Estimates, from a fitted model

For each compound: ML-estimated bandgap [electronvolts]; ML-estimated Debye temperature [K]; ML-estimated ΔH_f [eV/atom]
Ge0.5Sn1.5SiS4: 2.27 220 -0.60
Mg2.25Zn0.75P2: 1.77 420 -0.72
Mn0.73Fe0.27Al2O4 (Fd-3m): 4.02 710 -3.07
Rb3Sc2Cl9: 5.05 210 -2.41
Cs6K3Ga0.92In0.08Sb4: 0.86 120 -0.57
NiYb2S4: 1.20 270 -1.63
Cu1.67Zn0.33O: 2.00 240 -0.73
Li3Sb0.1P0.9S4 (I-42m): 3.36 330 -1.07
Zn0.8S0.85Ga0.2P0.15: 2.81 340 -0.94
Ba5N2F4: 2.16 230 -2.58
Na2Dy2Ge3O10: 4.82 420 -2.63
Ga32Ir6S21: 1.92 300 -0.74
Na4Mg4Si18.15Ge0.85: 0.83 450 -0.07
Mg1.9Zn0.1NBr: 3.72 420 -1.29
PSPt: 1.22 330 -0.59
Sr3Li2Ge2Se8: 2.36 220 -1.38
Ba3Ge(SbSe4)2: 1.11 180 -1.17
Re3O4Cl: 2.14 240 -1.37
Ba0.41O6Sr1.59WZn: 3.63 370 -2.72
Al0.75In0.25Sb: 1.45 270 -0.22
Ba3CrO5Cl2: 2.11 230 -2.72
Sr0.3Ca0.7VO3: 0.82 610 -2.98
Sr2CdBi2O6: 2.85 270 -1.95
LiIn0.57Ga0.43Te2: 1.80 180 -0.70
In3Tl2Cu3Ag3S10: 1.32 210 -0.44
Pb3MgNb1.92Ta0.08O9: 3.49 330 -2.29
FeBiI6: 1.57 110 -0.35
HfS0.6Te1.4: 0.50 180 -1.20
SrNaSbS3 (P2_1/c, #14): 2.25 230 -1.29
KZnO7: 2.49 270 -0.54
TlRbS2: 2.23 160 -0.76
BaCuZnTeO6: 2.53 350 -1.77